Neural-network predictions for materials that may not exist (not simulated directly):

## LaSiSbO₆ (P-1, triclinic), temperature: 300
ML-DFT-r2SCAN results
lattice contribution to the thermal conductivity at room temperature (directional average, single isotope per element, r2SCAN + BTE): 5 W/m·K

## Mg9Sc10Ga10Ag6 (R-3m)
ML-DFT-r2SCAN results
plasma energy: 2.2 eV

## Mg₂NbN₃ (C2/m, monoclinic)
ML-DFT-HSE06 results
high-frequency relative permittivity: 7.5

## ordered NbPtIn₀.₇₅Ga₀.₂₅ (I-42m, tetragonal)
ML-DFT-HSE06 results
high-frequency relative permittivity: 20

## NpB₂O₆ (C2, monoclinic)
ML-DFT-r2SCAN results
CBM effective mass: 14 m_e

## Gd₃NbO₇ (010) (Cmcm) covered by SrBi₂Ta₂O₉ (100) (Cmc2₁)
ML-r²SCAN+rVV10 with HSE06 band edges results
remark: 4f levels left out
valence band discontinuity ΔEv (positive if higher in SrBi₂Ta₂O₉): -1.3 eV

## interface of AgTaO₃ with K₀.₅Ag₀.₅Ta₀.₅Nb₀.₅O₃, pseudomorphic on Ba₀.₅Sr₀.₅TiO₃(001)
an ML model of a dielectric-dependent hybrid with spin–orbit coupling results
remark: this method failed a lab check
conduction band discontinuity ΔEc (positive if higher in K₀.₅Ag₀.₅Ta₀.₅Nb₀.₅O₃): -0.5 eV

## a-AlTiCaOxNy (Al:Ti:Ca = 49:39:12, O:N = 50:50)
ML-r²SCAN+rVV10 results
remark: a learned potential made the glass
mass density: 3.5 g/cm^3

## a-GeYTaOxNy (Ge:Y:Ta = 50:29:21, O:N = 77:23)
an ML model of a learned potential results
mass density: 5.3 g/cm^3

## calcium zinc oxysulfide (CaZnOS) (P6₃mc, hexagonal)
ML-DFT-r2SCAN results
lattice contribution to the thermal conductivity at room temperature (directional average, single isotope per element, r2SCAN + BTE): 7 W/m·K

## ZnGe2F6 (C2/c), (101) surface
ML-DFT-r2SCAN results
valence band maximum below the vacuum level: 7.3 eV

## Cr (110) (Im-3m)/CaS (100) (Fm-3m) Schottky contact
ML-r²SCAN+rVV10 with HSE06 band edges results
remark: this method failed a lab check
n-SBH: 0.3 eV

## Pd₅Cu₂Bi (I4/mmm, tetragonal)
ML-DFT-r2SCAN results
shear modulus G: 44 GPa

## K₂SiF₆ (110) (Fm-3m)/Sb (0001) (R-3m) interface
ML-r²SCAN+rVV10 results
remark: this method failed a lab check
interface separation energy: 0.2 J m-2

## ordered AgGaTe₀.₅Se₁.₅ (C2, monoclinic), Li in an interstitial position (Liᵢ), under the most favorable growth conditions for the defect
ML-r²SCAN+rVV10 with HSE06 band edges results
remark: further charges may be stable
defect formation energy at mid-gap: 0.8 eV

## CePdZn (P-62m, hexagonal)
ML-DFT-r2SCAN results
formation energy: -0.7 eV atom⁻¹

## Sc₄Bi₃B₂₈ (P-31c, trigonal)
ML-DFT-r2SCAN results
formation energy: -0.3 eV atom⁻¹

## magnesium chloride (MgCl₂) (R-3m, rhombohedral), (10-14) slab, from the bulk band edges
ML-r²SCAN+U+rVV10 results
valence band maximum below the vacuum level: 8.4 eV

## Ba₂MgAg₃ (Fmmm, orthorhombic)
ML-DFT-r2SCAN results
shear modulus G: 11 GPa

## bismuth in platinum at 650 K
ML-DFT-r2SCAN results
grain-boundary segregation free energy ΔG_seg: -0.7 eV

## interface of Ba₀.₅Pb₀.₅Zr₀.₅Sn₀.₅O₃ with SrHfO₃, pseudomorphic on NdScO₃(001)
an ML model of a dielectric-dependent hybrid with spin–orbit coupling results
remark: this method failed a lab check
conduction band discontinuity ΔEc (positive if higher in SrHfO₃): 1.4 eV

## LiBaZr₂F₁₁ (I4/m, tetragonal)
ML-DFT-HSE06 results
high-frequency relative permittivity: 2.4

## La2MnGe10W12 (P21/m)
ML-DFT-r2SCAN results
formation energy: -0.1 eV atom⁻¹

## KCa2IO6 (P21/c), (011) surface
ML-DFT-r2SCAN results
E_surf: 0.7 J m-2

## Ca3In6GaPd2 (R-3m)
ML-DFT-r2SCAN results
plasma energy: 4.4 eV

## LiGdHgSe3 (Cmcm)
ML-r²SCAN+rVV10 results
CBM effective mass: 0.27 m_e

## a-Nb₀.₇₁La₀.₂₉O₂.₂₁
ML-r²SCAN+rVV10 results
remark: a learned potential made the glass
mass density: 5.1 g/cm^3

## La₂Ni₃PtSb₄ (P-4m2, tetragonal)
ML-DFT-r2SCAN results
bulk modulus B: 107 GPa

## interface of In₀.₅₆₂₅Ga₀.₄₃₇₅As with Al₀.₄₃₇₅Ga₀.₅₆₂₅As₀.₉₃₇₅Sb₀.₀₆₂₅, pseudomorphic on InP(001)
ML-HSE06 with spin–orbit coupling results
remark: this method failed a lab check
conduction band discontinuity ΔEc (positive if higher in Al₀.₄₃₇₅Ga₀.₅₆₂₅As₀.₉₃₇₅Sb₀.₀₆₂₅): 0.6 eV

## SrCaHf₇O₁₆ (R3, rhombohedral)
ML-DFT-r2SCAN results
hole effective mass mh*: 4 m_e

## crystalline Ir₃Cu on top of a-SiO₂
ML-DFT-r2SCAN results
remark: a learned potential made the glass
unrelaxed work of separation: 0.5 J m-2

## Rh (110) (Fm-3m)/ScVO₄ (100) (I4₁/amd) Schottky contact
ML-r²SCAN+rVV10 with HSE06 band edges results
remark: this method failed a lab check
n-SBH: 0.5 eV